Surrogate-model predictions for real and hypothetical materials.

Within ML-HSE06 with spin–orbit coupling, Al0.1875Ga0.8125Sb/In0.875Al0.125As0.75Sb0.25 on CdTe(001) (remark: this method failed a lab check) is found to have a conduction band discontinuity ΔEc (positive if higher in In0.875Al0.125As0.75Sb0.25) of -0.65 eV. Within ML-HSE06 with spin–orbit coupling, an InAlAs (In content 68.75%)/InGaAs (In content 25%) heterostructure, (110) orientation, at the in-plane lattice constant of GaAs (remark: this method failed a lab check) is found to have a conduction band discontinuity ΔEc (positive if higher in In0.25Ga0.75As) of -0.02 eV. a gallium phosphide/Al0.375Ga0.625As0.625Sb0.375 heterostructure, (110) orientation, at the in-plane lattice constant of InP was studied in ML-HSE06 with spin–orbit coupling (remark: this method failed a lab check), where its conduction band discontinuity ΔEc (positive if higher in Al0.375Ga0.625As0.625Sb0.375) equals 0.47 eV. a tin/SiGe (Ge content 3.125%) heterostructure, (001) orientation, at the in-plane lattice constant of Si was studied in ML-HSE06 with spin–orbit coupling (remark: this method failed a lab check), where its conduction band discontinuity ΔEc (positive if higher in Si0.96875Ge0.03125) equals -0.20 eV. In0.1875Al0.4375Ga0.375As/In0.25Al0.75P on In0.4375Al0.5625As0.375P0.625(001) was studied in ML-HSE06 with spin–orbit coupling (remark: this method failed a lab check), where its conduction band discontinuity ΔEc (positive if higher in In0.25Al0.75P) equals -0.25 eV. Within ML-HSE06 with spin–orbit coupling, a zinc selenide/Al0.5Ga0.5As0.3125Sb0.6875 heterostructure, (001) orientation, at the in-plane lattice constant of InP (remark: this method failed a lab check) is found to have a conduction band discontinuity ΔEc (positive if higher in Al0.5Ga0.5As0.3125Sb0.6875) of 0.54 eV. Within ML-HSE06 with spin–orbit coupling, a Zn0.0625Cd0.5625Mg0.375Te/cadmium telluride heterostructure, (110) orientation, at the in-plane lattice constant of CdTe (remark: this method failed a lab check) is found to have a conduction band discontinuity ΔEc (positive if higher in CdTe) of -0.32 eV. Within ML-HSE06 with spin–orbit coupling, a gallium phosphide/GaAsP (P content 75%) heterostructure, (001) orientation, at the in-plane lattice constant of In0.5Ga0.5As (remark: this method failed a lab check) is found to have a conduction band discontinuity ΔEc (positive if higher in GaAs0.25P0.75) of 0.08 eV.